These calculated values have been blurred a little, so none is exact

| crystal | space group | system | theory | remark | result |
|---|---|---|---|---|---|
| monoclinic HfO2 | - | Hf monovacancy next to a single Sn atom replacing Hf | approximate HSE06 | the host may rearrange around Sn_Hf–v_Hf(0); Sn_Hf–v_Hf can rearrange into a lower defect; the host may rearrange around v_Hf(0) | binding energy of the neutral pair -0.67 eV |
| α-quartz SiO2 | P3221 | Al on Si's site next to Ge on Si's site | approximate HSE06 | - | binding energy (positive if they attract) (Al_Si(0) + Ge_Si(0) → Al_Si–Ge_Si(0)) -0.27 eV |
| wurtzite AlN | P63mc | Sc_Al-Y_Al complex | approximate HSE06 | - | binding energy for E_F pinned at the valence band's top 0.33 eV |
| zircon-type ZrSiO4 | - | Y_Zr-Y_Zr complex | approximate HSE06 | - | binding energy of the pair in charge state -2 -0.44 eV |
| diamond-cubic Ge | - | Si on the Ge sublattice in the first coordination shell of Al substituting for Ge | approximate HSE06 | - | equilibrium binding energy at mid-gap 0.01 eV |
| 4H-SiC | - | Be at a Si site paired with F at a C site | approximate HSE06 | - | binding energy (Fermi level at mid-gap) 3.75 eV |
| β-Si3N4 | - | nearest-neighbour configuration of a vacant N site and substitutional C on the Si site | approximate HSE06 | C_Si–v_N can rearrange into a lower defect | energy lowering upon pairing, C_Si(0) + v_N(0) → C_Si–v_N(0) 2.94 eV |
| Hf0.5Zr0.5O2 in hafnia's polar orthorhombic form, with Hf and Zr in alternate (001) planes | - | Sc on the Hf site next to Y replacing a Hf atom | approximate HSE06 | the host may rearrange around Sc_Hf–Y_Hf(+2); the host may rearrange around Sc_Hf(+1); the host may rearrange around Y_Hf(+1) | energy lowering upon pairing, Sc_Hf(+1) + Y_Hf(+1) → Sc_Hf–Y_Hf(+2) 0.57 eV |